Estimates, from a fitted model

# ML-estimated melting point [K]; ML-estimated volume per atom [Å³]
Pd₂Sn 1406 16.38
TlBr₃ 427 33.8
Ca₂Nb₂Cd₂Te₇S₂ 1179 29.1
Mo23N6 1992 13.17
ZrH4 1079 7.82
NaZn 537 23.7
TiGe₃Mo₆W₉ 2257 15.43
LaK3F6 1242 19.34
Gd3I10Cl 908 41.0
Y17Si4 1608 28.8
CoInGaTe4 1019 29.9
Tl₃LaCl₆ 753 30.1
Ni₃Se₂O₇ 1332 11.54
NbBi 1509 22.6
Yb2Pd2S7 1261 19.82
La₀.₂Ce₀.₈Te₁.₉₅ 1717 31.3
NaGe4 729 22.7
K₀.₄₂Cs₀.₅₈Cl 898 35.6
Cs9Pr3GeBr20 928 41.1
Fe₀.₉₆Mn₀.₀₄ 1654 11.88
La₆Nb₂Bi₂O₁₇ 1927 14.80
Li₃PrCl₆ 812 21.5
FePtGe 1179 14.24
N₆H₄O₂ (P2₁/c) 256 9.96
BSeCl 467 24.6
YbZr₃CdNi₃Sn₄ 1550 19.42
ScO (Pm3̄m) 2678 11.41
Ni₂SnMo 1515 14.04
I₂O₇ 465 14.39
PbBr5 370 35.7
KSn3I7 606 38.7
AsBr₃O 334 28.3